Estimated by a model fitted to DFT

With surrogate r2SCAN+rVV10, we obtain for the hexagonal Tc(0001)/orthorhombic Ni2Si(100) interface an ideal work of separation of 4.3 J m⁻².
With surrogate r2SCAN+rVV10, we obtain for the orthorhombic HfSi2(010)/cubic BaTe(100) interface (remark: this method failed a lab check: work of separation) an ideal work of separation of 1 J m⁻².
With surrogate r2SCAN+rVV10, we obtain for the cubic CuAu3(100)/tetragonal MoO2(001) interface an ideal work of separation of 1.6 J m⁻².
With surrogate r2SCAN+rVV10, we obtain for the cubic HoMg(110)/cubic SrHg(111) interface an ideal work of separation of 1.6 J m⁻².
With surrogate r2SCAN+rVV10, we obtain for the trigonal PtSe2(0001)/hexagonal SrPd5(10-10) interface an ideal work of separation of 1.4 J m⁻².
Calculations on the orthorhombic FeAl6(001)/tetragonal CrO2(110) interface with surrogate r2SCAN+rVV10 yield an ideal work of separation of 3 J m⁻².
Calculations on Pm-3m NbIr3(100) on Pmmn Ag3Sn(100) with surrogate r2SCAN+rVV10 yield an ideal work of separation of 3.6 J m⁻².
With surrogate r2SCAN+rVV10, we obtain for I4/mmm In(001) on I4/mmm Ca4As2O(001) (remark: this method failed a lab check: work of separation) an ideal work of separation of 0.8 J m⁻².
With surrogate r2SCAN+rVV10, we obtain for the rhombohedral Y2C(10-14)/cubic ThSe(100) interface an ideal work of separation of 1.1 J m⁻².
Calculations on the cubic Ti3AlN(100)/rhombohedral Bi(01-12) interface with surrogate r2SCAN+rVV10 yield an ideal work of separation of 1.7 J m⁻².
With surrogate r2SCAN+rVV10, we obtain for the V-ended V3Si(111) (A15 structure)/Cu(001) interface (remark: this method has passed no lab check, and failed one on pairs that react) an ideal work of separation of 3.6 J m⁻².
Calculations on the cubic SmRh(111)/cubic Rh(111) interface with surrogate r2SCAN+rVV10 yield an ideal work of separation of 3.8 J m⁻².
Calculations on the tetragonal V3S(110)/cubic Rb2TeCl6(100) interface with surrogate r2SCAN+rVV10 (remark: this method failed a lab check: work of separation) yield an ideal work of separation of 0.5 J m⁻².
Calculations on the B-ended Mo2B(001) (CuAl2 structure)/La(111) interface with surrogate r2SCAN+rVV10 (remark: this method has passed no lab check, and failed one on pairs that react) yield an ideal work of separation of 3.1 J m⁻².
Calculations on the orthorhombic CaAg(001)/cubic TiC(100) interface with surrogate r2SCAN+rVV10 yield an ideal work of separation of 1.7 J m⁻².
With surrogate r2SCAN+rVV10, we obtain for Cmcm VB(001) on P63/mmc Ti2GaN(0001) an ideal work of separation of 5.1 J m⁻².
Calculations on I-42d CuAlTe2(110) on R3m GeTe(11-20) with surrogate r2SCAN+rVV10 yield an ideal work of separation of 0.7 J m⁻².
Calculations on P63/mmc Ta2AlC(0001) on Pbcn BiVO4(010) with surrogate r2SCAN+rVV10 (remark: this method failed a lab check: work of separation) yield an ideal work of separation of 3 J m⁻².
With surrogate r2SCAN+rVV10, we obtain for P63/mmc Co(0001) on Pm-3m BaNbO3(111) an ideal work of separation of 3.2 J m⁻².
Calculations on the cubic ScPd3(110)/hexagonal HfB2(11-20) interface with surrogate r2SCAN+rVV10 yield an ideal work of separation of 4.1 J m⁻².
With surrogate r2SCAN+rVV10, we obtain for the hexagonal BaAgSb(10-10)/tetragonal RbAlF4(001) interface an ideal work of separation of 0.4 J m⁻².
With surrogate r2SCAN+rVV10, we obtain for the ThO2(110) (fluorite structure)/Zn(0001) interface (remark: this method failed a lab check: a work of adhesion's change between two substrates) an ideal work of separation of 0.8 J m⁻².
With surrogate r2SCAN+rVV10, we obtain for the tetragonal IrO2(101)/monoclinic Ta2Te3(20-1) interface an ideal work of separation of 0.6 J m⁻².
With surrogate r2SCAN+rVV10, we obtain for Y(0001) on C(0001) (graphite structure) (remark: this method failed its lab check) an ideal work of separation of 1 J m⁻².